All results below come from a machine-learned surrogate that estimates what the named method would give; none is a calculation or measurement. Some random noise has been added.

We report the ML-estimated hybrid DFT (HSE06) binding energy Eb (energy released on pairing) for neutral pair from neutral constituents for the hydrogen interstitial adjacent to the sodium interstitial (H_{i}–Na_{i}) in zinc-blende Si0.5Ge0.5 (F-43m, No. 216, ordered alloy) as 1.12 eV.
If ML-estimated hybrid DFT (HSE06) is used for interstitial Mn next to interstitial S in diamond cubic Si (Fd-3m), the resulting Eb (neutral pair from neutral constituents, > 0 is attractive) is about 0.81 eV.
Checked the ML-estimated hybrid DFT (HSE06) binding energy (positive if they attract) (between neutral defects) for the carbon–indium complex (Cᵢ–In_Si) in Si and got about 1.2 eV.
For a dopant-vacancy complex of composition SnAlV in Ge (germanium), the total binding energy (fully separated minus clustered, neutral charge states throughout) expected from ML-estimated hybrid DFT (HSE06) is about 1.45 eV.
As for Ta on Si's site next to interstitial Sc in zinc-blende SiGe (F-43m, an ordered alloy), the binding energy (positive if they attract) (between neutral defects) with ML-estimated hybrid DFT (HSE06) comes out at 1.78 eV.
ML-estimated hybrid DFT (HSE06) puts the cluster binding energy (isolated neutral vacancy and dopants minus the neutral cluster) for a vacancy with one Al and three S on neighbouring lattice sites in Si-I at 8.76 eV.
As for a vacancy of Ge next to Y on Ge's site in diamond-cubic Ge (Fd-3m), the complex binding energy (neutral defects, positive means attraction) with ML-estimated hybrid DFT (HSE06) comes out at 2.8 eV.
When interstitial palladium added to the N3V cluster in diamond-cubic Ge (Fd-3m) is treated with ML-estimated hybrid DFT (HSE06), the interstitial trapping energy (energy before capture minus energy after, neutral charge states throughout) is about 1.94 eV.
For reference, the ML-estimated hybrid DFT (HSE06) interstitial detachment energy (cost of moving the added interstitial far from the cluster, all species neutral) for one cobalt atom in an interstitial position bound to a complex of one vacancy and two C on adjoining lattice sites in silicon is 2.9 eV.
For a defect pair of Ca on a lattice site and Cr on a lattice site in diamond cubic silicon, we find the ML-estimated hybrid DFT (HSE06) binding energy (neutral defects, > 0 is attractive) to be 2.3 eV.
The ML-estimated hybrid DFT (HSE06) number for the binding energy Eb (neutral defects, > 0 is attractive) of the (Ti_i–Pt_i) defect complex in diamond-cubic Ge is 1.2 eV.
